Estimated by a model fitted to DFT

{"formula": "I4/mmm In (001)/Fm-3m VH2 (111) junction", "xc": "ML-r²SCAN+rVV10", "W_sep [J/m²]": 1.18}
{"formula": "Im-3m Nb (111)/C2/c LaNbO4 (22-1) junction", "xc": "ML-r²SCAN+rVV10", "remark": "this method failed a lab check: work of separation", "W_sep [J/m²]": 2.03}
{"formula": "I4/m Hf5Te4 (100)/Fd-3m Si (110) junction", "xc": "ML-r²SCAN+rVV10", "remark": "this method failed a lab check: work of separation", "W_sep [J/m²]": 1.54}
{"formula": "Aem2 Ta3S2 (010)/Pbcm CaNb2O4 (010) junction", "xc": "ML-r²SCAN+rVV10", "remark": "this method failed a lab check: work of separation", "W_sep [J/m²]": 1.05}
{"formula": "Al (001)/La2SiO5 (100) (X1 oxyorthosilicate type)", "xc": "ML-r²SCAN+rVV10", "remark": "this method failed a lab check: a work of adhesion's change between two substrates", "W_sep [J/m²]": 0.92}
{"formula": "P6222 NbGe2 (10-11)/R-3c GaF3 (0001) junction", "xc": "ML-r²SCAN+rVV10", "remark": "this method failed a lab check: work of separation", "W_sep [J/m²]": 1.04}
{"formula": "Pm-3m CoAl (110)/P6/mmm ZrB2 (10-11) junction", "xc": "ML-r²SCAN+rVV10", "W_sep [J/m²]": 3.82}
{"formula": "Pm-3m HoTl (110)/P63/mmc Mg (10-10) junction", "xc": "ML-r²SCAN+rVV10", "W_sep [J/m²]": 1.57}
{"formula": "Fd-3m Si (111)/C2/c LuNbO4 (010) junction", "xc": "ML-r²SCAN+rVV10", "W_sep [J/m²]": 1.2}
{"formula": "NiAl (110)/YAlO3 (001) (orthorhombic perovskite type)", "xc": "ML-r²SCAN+rVV10", "remark": "this method failed a lab check: a work of adhesion's change between two substrates", "W_sep [J/m²]": 1.71}
{"formula": "Pm-3m MgPd (110)/Fm-3m Ar (110) junction", "xc": "ML-r²SCAN+rVV10", "remark": "this method failed a lab check: work of separation", "W_sep [J/m²]": 0.17}
{"formula": "P63/mmc BaAgSb (10-10)/Pm-3m CsAu (110) junction", "xc": "ML-r²SCAN+rVV10", "W_sep [J/m²]": 0.48}
{"formula": "Im-3m Nb (110)/R-3m TlBiTe2 (0001) junction", "xc": "ML-r²SCAN+rVV10", "remark": "this method failed a lab check: work of separation", "W_sep [J/m²]": 1.77}
{"formula": "Cu (001)/HfSi2 (111) (C49 type)", "xc": "ML-r²SCAN+rVV10", "remark": "this method has passed no lab check, and failed one on pairs that react", "W_sep [J/m²]": 3.12}
{"formula": "I222 Ag2BaSnSe4(010) on R-3m RbLuSe2(0001)", "xc": "ML-r²SCAN+rVV10", "W_sep [J/m²]": 0.33}
{"formula": "Fm-3m Pt (100)/Pm-3m NdHg (111) junction", "xc": "ML-r²SCAN+rVV10", "W_sep [J/m²]": 4.21}